# Machine-learning estimates (not simulated directly)

amorphous SiO₂/HfO₂ with a mixed-oxide dipole layer (75% In, 25% Dy) by ML-DFT-r2SCAN (remark: a learned potential made the glass; this method failed a lab check; the HfO2 is largely crystalline) → threshold shift -0.20 V